formula, space group, method, magnetic moment [Bohr magnetons per atom]
AgCs3I2Te2Zn, I-4m2, ML-r²SCAN, 0.000